According to ML-r2SCAN meta-GGA, tetragonal Sn2Co4Ga3InNb (I4/mmm, tetragonal) has a shear modulus G of 57 GPa.

At the ML-r2SCAN+rVV10 with HSE06 band edges level, Pm-3m VTc(111) on Fd-3m La2Sn2O7(100) (remark: this method failed a lab check) shows an n-type barrier height of 0.50 eV.

At the ML-r2SCAN with HSE06 band edges level, C on S's site in AgHg2AlS4 (I-42m) (remark: further charges may be stable) shows a (0/-) CTL above the VBM of 0.99 eV.

According to an ML model of the study of adsorption in HSE06 (starting from r2SCAN's structures), the (221) surface plane of fcc Ga has an E_ads(N) from HSE06 of 0.80 eV.

At the ML-r2SCAN with hybrid band edges level, the GaAs–SrO interface (remark: a learned potential made the glass; this method failed a lab check) shows an electron barrier height of 1.05 eV.

At the ML-r2SCAN meta-GGA level, cubic RhAsO (P213, cubic) (remark: without LO-TO splitting) shows a highest Γ-point phonon frequency of 508 cm^-1.

At the ML-r2SCAN meta-GGA level, the (100) surface plane of monoclinic Sn2Zn2AsP3 (C2, monoclinic) shows a ΔE_ads(NH3) at the r²SCAN level of -1.00 eV.

According to ML-HSE06 hybrid DFT, orthorhombic AlLaTeO4 (Imma, orthorhombic) has an estimated band gap of 1.15 eV.

According to ML-r2SCAN+rVV10, the (10-1) surface plane of monoclinic HfLiRbSe3 (P21/m, monoclinic) has an ionization potential (IP) of 3.70 eV.

At the ML-r2SCAN+rVV10 level, a Ga(010) coating on LaInO3(100) (remark: this method failed a lab check) shows a work of separation of 1.44 J m⁻².

According to ML-r2SCAN with HSE06 band edges, the AlAs(001)–NbPt2 interface (remark: this method failed a lab check) has an n-type barrier height of 0.92 eV.

At the ML-r2SCAN meta-GGA level, Tl3Ta on top of HfO2, with 7 interfacial O atoms per nm² (remark: a learned potential made the glass; this method failed a lab check) shows a gate electrode EWF of 4.69 eV.